- F1 Ir1 S1 (R-3, #148): ML-r2SCAN+rVV10 (remark: without LO-TO splitting) highest Γ-point phonon frequency 466 cm⁻¹
- Mg2 Mn1 Te3 (Imm2, #44): ML-r2SCAN+rVV10 (remark: without LO-TO splitting) highest Γ-point phonon frequency 263 cm⁻¹
- rubidium tetrachloropalladate (P4/mmm, #123): ML-r2SCAN+rVV10 (remark: without LO-TO splitting) highest Γ-point phonon frequency 327 cm⁻¹
- O20 Sr5 Ta6 (P2_1, #4): ML-r2SCAN meta-GGA (remark: without LO-TO splitting) highest Γ-point phonon frequency 921 cm⁻¹
- Be1 Ga2 N4 Si1 (I-42m, #121): ML-r2SCAN meta-GGA (remark: without LO-TO splitting) highest Γ-point phonon frequency 841 cm⁻¹
- B5 Co3 Mn3 Nb1 W3 (Pm-3m, #221): ML-r2SCAN meta-GGA (remark: without LO-TO splitting) highest Γ-point phonon frequency 698 cm⁻¹
- La2 O4 (P-1, #2): ML-r2SCAN meta-GGA (remark: without LO-TO splitting) highest Γ-point phonon frequency 969 cm⁻¹
- As4 Cs1 N3 O6 (P6/mmm, #191): ML-r2SCAN meta-GGA (remark: without LO-TO splitting) highest Γ-point phonon frequency 1896 cm⁻¹
- Ca2Si2O5(OH)2·H2O (Fdd2): ML-r2SCAN meta-GGA (remark: without LO-TO splitting) highest Γ-point phonon frequency 3239 cm⁻¹
- RbIO3 (R3m): ML-r2SCAN meta-GGA (remark: without LO-TO splitting) highest Γ-point phonon frequency 760 cm⁻¹
- O6 Ru1 Tm1 Zn2 (P2_1/c, #14): ML-r2SCAN meta-GGA (remark: without LO-TO splitting) highest Γ-point phonon frequency 727 cm⁻¹
- CaHfCl6 (R-3): ML-PBE0 (remark: without LO-TO splitting) highest Γ-point phonon frequency 340 cm⁻¹
- Au1 Br2 Na1 (Ibam, #72): ML-HSEsol (remark: without LO-TO splitting) highest Γ-point phonon frequency 244 cm⁻¹
- Mo4 Te3 (C2/m, #12): ML-r2SCAN meta-GGA (remark: without LO-TO splitting) highest Γ-point phonon frequency 274 cm⁻¹
- B2 Er1 O9 Y3 (Cm, #8): ML-r2SCAN0 (remark: without LO-TO splitting) highest Γ-point phonon frequency 1272 cm⁻¹
- Li1 Rb1 Se1 (P4/nmm, #129): ML-r2SCAN+rVV10 (remark: without LO-TO splitting) highest Γ-point phonon frequency 361 cm⁻¹